{"formula": "PrMo2O6(IO3)", "sg": "R-3c, rhombohedral", "xc": "ML-r2SCAN meta-GGA", "electron effective mass [m₀]": 3.1}
{"formula": "SrMnSnF6", "sg": "P3, trigonal", "xc": "ML-r2SCAN+U", "electron effective mass [m₀]": 0.94}
{"formula": "CsAg3Se2", "sg": "C2/m, monoclinic", "xc": "ML-r2SCAN meta-GGA", "electron effective mass [m₀]": 0.190}
{"formula": "Na4Ga3Ge3O12I", "sg": "I-4m2, tetragonal", "xc": "ML-r2SCAN meta-GGA", "electron effective mass [m₀]": 0.40}
{"formula": "Rh2(SeO4)3", "sg": "R-3, rhombohedral", "xc": "ML-r2SCAN meta-GGA", "electron effective mass [m₀]": 3.4}
{"formula": "LiBaNpF8", "sg": "P1, triclinic", "xc": "ML-r2SCAN meta-GGA", "electron effective mass [m₀]": 42}
{"formula": "Pr7YFe8O24", "sg": "P-6", "xc": "ML-r2SCAN meta-GGA", "electron effective mass [m₀]": 8.4}
{"formula": "TlAuNpS3", "sg": "Cmcm, orthorhombic", "xc": "ML-r2SCAN+rVV10", "electron effective mass [m₀]": 3.7}
{"formula": "W4O4(PO4)5", "sg": "Cc, monoclinic", "xc": "ML-r2SCAN+U", "electron effective mass [m₀]": 6.4}
{"formula": "RbNaZrF6", "sg": "P312", "xc": "ML-r2SCAN meta-GGA", "electron effective mass [m₀]": 3.9}
{"formula": "C12H34F2N2O2", "sg": "P-1", "xc": "ML-r2SCAN+rVV10", "electron effective mass [m₀]": 1.35}
{"formula": "CaInF6", "sg": "P-1, triclinic", "xc": "ML-r2SCAN+U", "electron effective mass [m₀]": 18.5}
{"formula": "H3BO3", "sg": "P3_2, trigonal", "xc": "ML-r2SCAN+rVV10", "electron effective mass [m₀]": 0.58}
{"formula": "CsRbPtTe2", "sg": "Imm2", "xc": "ML-r2SCAN+rVV10", "electron effective mass [m₀]": 0.61}
{"formula": "Ba(OH)2·3H2O", "sg": "Pnma, orthorhombic", "xc": "ML-r2SCAN+rVV10", "electron effective mass [m₀]": 0.49}
{"formula": "Ra2YbNbO6", "sg": "P6_3/m, hexagonal", "xc": "ML-r2SCAN meta-GGA", "electron effective mass [m₀]": 20.8}
{"formula": "Ra2ScUO6", "sg": "C2/m, monoclinic", "xc": "ML-r2SCAN+U", "electron effective mass [m₀]": 2.62}
{"formula": "CsNdSe2", "sg": "R-3m, rhombohedral", "xc": "ML-r2SCAN+rVV10", "electron effective mass [m₀]": 0.49}
{"formula": "Ag2ZnF8", "sg": "P2_1/c, monoclinic", "xc": "ML-r2SCAN meta-GGA", "electron effective mass [m₀]": 2.12}
{"formula": "Sc3Hg3As4", "sg": "I-43d", "xc": "ML-r2SCAN meta-GGA", "electron effective mass [m₀]": 0.62}
{"formula": "BaZnH3F", "sg": "Cmcm, orthorhombic", "xc": "ML-r2SCAN meta-GGA", "electron effective mass [m₀]": 0.55}
{"formula": "TlBa2AcCl8", "sg": "P-1, triclinic", "xc": "ML-r2SCAN meta-GGA", "electron effective mass [m₀]": 1.52}
{"formula": "K2Ni3F8", "sg": "C2/m", "xc": "ML-r2SCAN meta-GGA", "electron effective mass [m₀]": 15.1}
{"formula": "C10H20Br2GeS4", "sg": "P1, triclinic", "xc": "ML-r2SCAN+rVV10", "electron effective mass [m₀]": 3.0}